Estimated by a model fitted to DFT

Q: What does surrogate DFT-HSE06 give for Si_W–V_W in 2H-WSe2 (P6_3/mmc, No. 194) (remark: shallow levels aren't counted)?
A: The trap level E_t − E_v (2−/3−) is 1.3 eV.

Q: What does ML-predicted DFT-HSE06 give for F on O's site next to Se on O's site in MgO (Fm-3m)?
A: The pairing energy ((F_O–Se_O)^- formed from F_O^+ + Se_O^0 + 2 e⁻, isolated defects minus complex) is 0.28 eV.

Q: What does ML-DFT-HSE06 give for S migration by the interstitial mechanism in Al2O3 (R-3c) (corundum, charge 0)?
A: The migration barrier is 1.53 eV.

Q: What does estimated DFT-r2SCAN give for Zr migration by the vacancy mechanism in SiC (P63mc) (4H, on C's site, paired with a vacancy of C, charge +1)?
A: The migration barrier is 5.42 eV.

Task: estimate the surrogate DFT-HSE06 result for As_N–Si_Al in wurtzite AlN (P6_3mc, No. 186) (remark: shallow levels aren't counted).
Answer: trap level E_t − E_v (2+/+) 0.59 eV

Q: What does estimated DFT-HSE06 give for F_N–K_B in h-BN (remark: shallow levels aren't counted)?
A: The trap level E_t − E_v (2+/+) is 0.25 eV.

Q: What does estimated DFT-r2SCAN give for Al migration by the interstitial mechanism in Si3N4 (P63/m) (β-phase, charge -1)?
A: The migration barrier is 0.57 eV.

Q: What does ML-predicted DFT-HSE06 give for F on O's site next to Na on Si's site in Si2N2O (Cmc21)?
A: The pairing energy ((F_O–Na_Si)^- formed from F_O^+ + Na_Si^2-, isolated defects minus complex) is 3.43 eV.

Q: What does surrogate DFT-HSE06 give for migration of the I_O–V_O pair in SiO2 (P3_221, No. 154) (α-quartz, q=+3)?
A: The migration barrier is 3.8 eV.

Q: What does surrogate DFT-r2SCAN give for migration of the Ta_Be–V_Be pair in BeO (P6_3mc, No. 186) (wurtzite, q=0)?
A: The migration barrier is 2.62 eV.

Task: estimate the surrogate DFT-HSE06 result for Ag_Hf–Nb_Hf in o-HfO2 (Pca2_1, No. 29).
Answer: pairing energy ((Ag_Hf–Nb_Hf)^5- formed from Ag_Hf^3- + Nb_Hf^2-, isolated defects minus complex) -0.59 eV

Task: estimate the ML-predicted DFT-HSE06 result for migration of the Cl_O–V_O pair in La2O3 (P-3m1, No. 164) (hexagonal, q=+1).
Answer: migration barrier 2.68 eV

Q: What does surrogate DFT-HSE06 give for Sr_In–Ta_In in zincblende InP (F-43m, No. 216) (remark: shallow levels aren't counted)?
A: The trap level E_t − E_v (+/0) is 1.27 eV.

Task: estimate the ML-estimated DFT-r2SCAN result for migration of the Li_Zr–V_Zr pair in ZrN (Fm-3m, No. 225) (rock-salt).
Answer: migration barrier 2.84 eV

Task: estimate the ML-estimated DFT-HSE06 result for B_Zr–Nb_Zr in zircon-type ZrSiO4 (remark: shallow levels aren't counted).
Answer: trap level E_t − E_v (2+/+) 0.21 eV

Q: What does estimated DFT-HSE06 give for F_O–C_i in beta-Ga2O3 (C2/m, No. 12) (remark: shallow levels aren't counted)?
A: The trap depth E_c − E_t (2+/+) is 1.49 eV.

Q: What does ML-estimated DFT-HSE06 give for F_As–O_As in ZB GaAs (remark: shallow levels aren't counted)?
A: The trap level E_t − E_v (+/−) is 1.05 eV.

Q: What does surrogate DFT-HSE06 give for Mn on Sn's site next to P on Sn's site in α-SnO (P4/nmm)?
A: The pairing energy (neutral pair from neutral constituents, isolated defects minus complex) is 0.52 eV.

Task: estimate the surrogate DFT-HSE06 result for N_Ge–Ni_i in zincblende SiGe (chemically ordered alloy).
Answer: pairing energy ((N_Ge–Ni_i)^+ formed from N_Ge^+ + Ni_i^0, isolated defects minus complex) 0.47 eV

Task: estimate the ML-estimated DFT-HSE06 result for Sn_Al–V_Al in B3 AlAs.
Answer: pairing energy (neutral pair from neutral constituents, isolated defects minus complex) 1.96 eV

Q: What does ML-DFT-HSE06 give for Al_Ga–Cu_i in GaSb-I?
A: The pairing energy ((Al_Ga–Cu_i)^+ formed from Al_Ga^0 + Cu_i^+, isolated defects minus complex) is 0.04 eV.

Q: What does surrogate DFT-HSE06 give for Nb_Zr–Zn_Zr in monoclinic ZrO2 (remark: shallow levels aren't counted)?
A: The trap level E_t − E_v (2−/3−) is 4.82 eV.

Task: estimate the estimated DFT-HSE06 result for Fe_In–H_i in bixbyite In2O3 (Ia-3, No. 206).
Answer: pairing energy (Fermi energy at mid-gap, isolated defects minus complex) 0.13 eV

Q: What does ML-estimated DFT-HSE06 give for Be_Sn–Nb_Sn in tetragonal rutile SnO2?
A: The pairing energy ((Be_Sn–Nb_Sn)^2+ formed from Be_Sn^+ + Nb_Sn^+, isolated defects minus complex) is 0.12 eV.